Ba2Lu3HgRuN4 (P-3m1) was studied in ML-hybrid DFT (HSE06), where its estimated E$_{g}$ equals 0.00 eV. GdLu$_{2}$Al$_{5}$V$_{2}$O$_{17}$ (Pm) was studied in ML-hybrid DFT (HSE06), where its estimated E$_{g}$ equals 3.38 eV. Ba$_{2}$Th$_{2}$MnTe$_{7}$ (I$\bar{4}$2d) was studied in ML-hybrid DFT (HSE06), where its estimated E$_{g}$ equals 1.44 eV. Within ML-hybrid DFT (HSE06), Hf3Cu4As4 (Pm) is found to have an estimated E$_{g}$ of 0.00 eV. Within ML-hybrid DFT (HSE06), Ag$_{2}$SbAsO$_{6}$ (Imma) is found to have an estimated E$_{g}$ of 1.35 eV. Sr$_{2}$(H$_{2}$GeO$_{3}$)$_{2}$(C$_{2}$O$_{4}$) (C2/c) was studied in ML-hybrid DFT (HSE06), where its estimated E$_{g}$ equals 6.06 eV. Within ML-hybrid DFT (HSE06), LiCo5Al6Si11P20Se4 (P1) is found to have an estimated E$_{g}$ of 0.96 eV. Within ML-hybrid DFT (HSE06), MgSc3Ti6ReN9F12 (C2) is found to have an estimated E$_{g}$ of 1.49 eV. ordered CuTe$_{0.75}$Se$_{0.25}$ (Pmm2) was studied in ML-HSE06 with spin-orbit coupling, where its estimated E$_{g}$ equals 0.00 eV. AgRu2O4 (Pnma) was studied in ML-hybrid DFT (HSE06), where its estimated E$_{g}$ equals 0.15 eV. Within ML-HSE06+D3, HfOTe (P4/nmm) is found to have an estimated E$_{g}$ of 1.23 eV. Rb$_{6}$Ce$_{4}$Cd$_{2}$Te$_{3}$S$_{9}$ (R3m) was studied in ML-hybrid DFT (HSE06), where its estimated E$_{g}$ equals 1.77 eV.